Estimated by a model fitted to DFT

| crystal | theory | remark | work of separation [J/m²] |
|---|---|---|---|
| Ru(10$\bar{1}$0) [P6$_{3}$/mmc]/Nb$_{2}$Se$_{9}$(001) [P$\bar{1}$] stack | ML-estimated r²SCAN+rVV10 | this method failed a lab check: work of separation | 2.89 |
| Mo$_{5}$Si$_{3}$(110) [I4/mcm]/Co$_{2}$FeAl(110) [Fm$\bar{3}$m] stack | ML-estimated r²SCAN+rVV10 | - | 4.13 |
| Al(111) [Fm$\bar{3}$m]/K$_{2}$MgH$_{4}$(001) [I4/mmm] stack | ML-estimated r²SCAN+rVV10 | this method failed a lab check: work of separation | 0.3 |
| NbP(001) [I4$_{1}$md]/SrCO$_{3}$(101) [Pnma] stack | ML-estimated r²SCAN+rVV10 | this method failed a lab check: work of separation | 0.89 |
| P63/mmc Zn(0001) on I4mm BaSrTi2O6(110) [perovskite (100)] | ML-estimated r²SCAN+rVV10 | this method failed a lab check: work of separation | 0.76 |
| CaTi$_{2}$O$_{4}$(021) [Cmcm]/CdAs$_{2}$(110) [I4$_{1}$22] stack | ML-estimated r²SCAN+rVV10 | this method failed a lab check: work of separation | 1.86 |
| TiAl(110) [P4/mmm]/SrZrO$_{3}$(101) [Pnma] stack | ML-estimated r²SCAN+rVV10 | this method failed a lab check: work of separation | 2.02 |
| Pd$_{3}$Sn(110) [Pm$\bar{3}$m]/Ti$_{2}$AlC(0001) [P6$_{3}$/mmc] stack | ML-estimated r²SCAN+rVV10 | - | 4.38 |
| FePt(100) [P4/mmm]/TaN(10$\bar{1}$1) [P$\bar{6}$2m] stack | ML-estimated r²SCAN+rVV10 | - | 3.38 |
| CuSe$_{2}$(001) [Pnnm]/Ti$_{3}$B$_{4}$(001) [Immm] stack | ML-estimated r²SCAN+rVV10 | - | 3.32 |
| AgBr(100) [Fm$\bar{3}$m]/La$_{2}$O$_{2}$Te(102) [I4/mmm] stack | ML-estimated r²SCAN+rVV10 | - | 0.73 |
| NdCd(100) [Pm$\bar{3}$m]/MgO(100) [Fm$\bar{3}$m] stack | ML-estimated r²SCAN+rVV10 | this method failed a lab check: work of separation | 0.78 |
| Al$_{5}$C$_{3}$N(0001) [P6$_{3}$/mmc]/RbPrSe$_{2}$(0001) [R$\bar{3}$m] stack | ML-estimated r²SCAN+rVV10 | - | 0.28 |
| Mo$_{2}$C(010) [Pbcn]/W$_{2}$C(010) [Pbcn] stack | ML-estimated r²SCAN+rVV10 | - | 7.52 |
| OsP$_{2}$(010) [Pnnm]/Al$_{6}$Ge$_{5}$(10$\bar{1}$1) [R$\bar{3}$c] stack | ML-estimated r²SCAN+rVV10 | - | 1.89 |
| NbP(001) [I4$_{1}$md]/TiTe$_{2}$(0001) [P$\bar{3}$m1] stack | ML-estimated r²SCAN+rVV10 | - | 2.15 |
| TaGe$_{2}$(0001) [P6$_{2}$22]/Ni$_{3}$Si(100) [Pm$\bar{3}$m] stack | ML-estimated r²SCAN+rVV10 | - | 4.62 |
| Co(111) [Fm$\bar{3}$m]/PtTe$_{2}$(0001) [P$\bar{3}$m1] stack | ML-estimated r²SCAN+rVV10 | - | 1.75 |
| Cmcm HfSi2(021) on Cmcm NbB(010) | ML-estimated r²SCAN+rVV10 | - | 4.07 |
| ThTe(110) [Pm$\bar{3}$m]/ZrSi$_{2}$(010) [Cmcm] stack | ML-estimated r²SCAN+rVV10 | - | 2.65 |
| Pm-3m PdCu3(111) on P6/mmm TaB2(0001) | ML-estimated r²SCAN+rVV10 | - | 4.28 |
| Fe$_{2}$B(211) [I4/mcm]/ScS(100) [Fm$\bar{3}$m] stack | ML-estimated r²SCAN+rVV10 | - | 2.04 |
| R-3m CaCN2(11-20) on F-43m AlAs(110) | ML-estimated r²SCAN+rVV10 | - | 1.18 |
| Cmcm TiSi2(001) on Im-3m Fe(100) | ML-estimated r²SCAN+rVV10 | - | 4.77 |
| Pm-3m CoAl(110) on F-43m HfPdSn(110) | ML-estimated r²SCAN+rVV10 | this method failed a lab check: work of separation | 3.22 |
| Co$_{2}$FeAl(111) [Fm$\bar{3}$m]/VB$_{2}$(10$\bar{1}$1) [P6/mmm] stack | ML-estimated r²SCAN+rVV10 | - | 3.84 |
| TaAs(001) [I4$_{1}$md]/Nb$_{5}$Si$_{3}$(110) [I4/mcm] stack | ML-estimated r²SCAN+rVV10 | - | 5.3 |
| Imm2 Cu2SnTe3(010) on Im-3m Ta(100) | ML-estimated r²SCAN+rVV10 | - | 2.89 |
| Nb$_{2}$GaC(10$\bar{1}$0) [P6$_{3}$/mmc]/YVO$_{4}$(100) [I4$_{1}$/amd] stack | ML-estimated r²SCAN+rVV10 | this method failed a lab check: work of separation | 0.79 |
| Fm-3m GeTe(110) on Im-3 IrAs3(110) | ML-estimated r²SCAN+rVV10 | - | 1.31 |
| Zr$_{5}$Ge$_{3}$(10$\bar{1}$0) [P6$_{3}$/mcm]/Sr$_{2}$PdO$_{3}$(001) [Immm] stack | ML-estimated r²SCAN+rVV10 | this method failed a lab check: work of separation | 2.35 |
| Ni(111) on B-ended Mo2B(001) (CuAl2 structure) | ML-estimated r²SCAN+rVV10 | this method has passed no lab check, and failed one on pairs that react | 4.69 |